{"formula": "YAlO₃(010) (orthorhombic perovskite structure)/Bi(0001) interface", "xc": "ML-r2SCAN+rVV10 with HSE06 band edges", "φBn [eV]": 3.73}
{"formula": "Ti₅Ge₃–F-terminated diamond(110) interface", "xc": "ML-r2SCAN with HSE06 band edges", "remark": "this method failed a lab check", "φBn [eV]": 0.92}